Surrogate-model predictions for real and hypothetical materials:

[ML-r2SCAN meta-GGA] TbPdB [No. 12]: plasma frequency = 3.8 eV